LiAgGa$_2$Se$_4$ (space group #82); ML-r²SCAN shifted to the HSE06 gap; direct absorption edge (α = 1 μm⁻¹): 2.32 eV
RbLiZrCl$_6$ (space group #163); ML-r²SCAN+rVV10 shifted to the HSE06 gap; direct absorption edge (α = 1 μm⁻¹): 5.20 eV